These calculated values have been blurred a little, so none is exact.

The energy relative to the main interface site (in place of Al, in the interior of In0.5Al0.5P) obtained with approximate HSE06 for substitutional B on the Al, Ga or In site at the In₀.₅Al₀.₅P/In₀.₅Ga₀.₅P(001) heterointerface (1.55×10¹⁴ cm⁻²) is about 0.06 eV.
For the energy relative to the main interface site (in place of Si, in the interior of Si0.5Ge0.5) for Mg in place of Ge or Si at the interface of Si0.5Ge0.5 on Si(001) (1.69×10¹⁴ per cm²) (remark: the alloy is an ordered stand-in), the approximate HSE06 value is about -0.1 eV.
The approximate r2SCAN functional places the energy relative to the main interface site (in place of Si, in the second atomic layer of Si) for Tl replacing Ge or Si at the interface between Ge and the Si(001) substrate (1.69×10¹⁴ cm⁻²) at 0.29 eV.
Turning to interstitial H at the In₀.₅Al₀.₅As/In₀.₅Ga₀.₅As(001) interface (1.44×10¹⁴ cm⁻²), the approximate HSE06 energy relative to the main interface site (as an interstitial, in the interior of In0.5Al0.5As) amounts to 0.22 eV.
The predicted energy relative to the main interface site (as an interstitial, in the interface) for Na_i at the Ge/Si₀.₂₅Ge₀.₇₅(001) heterointerface (1.59×10¹⁴ cm⁻²) (remark: the alloy is an ordered stand-in), using approximate r2SCAN, is 0.0 eV.
System: the Si₀.₇₅Ge₀.₂₅/Si(001) interface containing Br interstitials (1.69×10¹⁴ cm⁻²) (remark: the alloy is an ordered stand-in); functional: approximate HSE06; energy relative to the main interface site (as an interstitial, in the interface): about 0.0 eV.
We report the approximate r2SCAN energy relative to the main interface site (in place of Ge, in the second atomic layer of Si0.25Ge0.75) for C_Ge or C_Si at the Ge/Si₀.₂₅Ge₀.₇₅(001) heterointerface (1.59×10¹⁴ cm⁻²) (remark: the alloy is an ordered stand-in) as 0.07 eV.
The approximate r2SCAN data give the energy relative to the main interface site (in place of Si, in the sixth atomic layer of Si0.25Ge0.75) for Sn in place of Ge or Si at the interface of Ge on Si0.25Ge0.75(001) (1.59×10¹⁴ per cm²) (remark: the alloy is an ordered stand-in) as about 0.05 eV.
In approximate r2SCAN, the energy relative to the main interface site (as an interstitial, in the interface) associated with H as an interstitial at the interface of Ge on Si(110) (1.59×10¹⁴ per cm²) is -0.05 eV.
What does approximate r2SCAN give for the energy relative to the main interface site (in place of Si, in the third atomic layer of Si0.75Ge0.25) of the Si/Si₀.₇₅Ge₀.₂₅(001) heterostructure with Be replacing an interfacial Ge or Si atom (1.66×10¹⁴ cm⁻²) (remark: the alloy is an ordered stand-in)? about -0.06 eV.
Next is Mg replacing Al or Ga at the interface of Al₀.₂₅Ga₀.₇₅As grown on GaAs(001) (1.56×10¹⁴ cm⁻²), where approximate HSE06 puts the energy relative to the main interface site (in place of Ga, in the second atomic layer of Al0.25Ga0.75As) at 0.01 eV.
We report the approximate r2SCAN energy relative to the main interface site (in place of Ge, in the third atomic layer of Si0.75Ge0.25) for Zn in place of Ge or Si at the interface of Si on Si0.75Ge0.25(001) (1.66×10¹⁴ per cm²) (remark: the alloy is an ordered stand-in) as about 0.0 eV.
System: the In₀.₅Al₀.₅As/In₀.₅Ga₀.₅As(001) heterojunction with an interfacial C_As defect (1.44×10¹⁴ cm⁻²); functional: approximate r2SCAN; energy relative to the main interface site (in place of As, in the interior of In0.5Ga0.5As): about 0.21 eV.
